# Values estimated by a neural network for known or invented materials (not calculations)

We ran ML-r2SCAN on a (2 1 1)-oriented cubic Au$_{3}$Ge$_{7}$ surface [Im$\bar{3}$m] and found that its vacuum work function is 4.54 eV.
When a (1 1 $\bar{1}$)-oriented monoclinic Au$_{4}$Bi$_{3}$Ga$_{2}$ surface [C2/m] is calculated with ML-r2SCAN, the vacuum work function is 4.24 eV.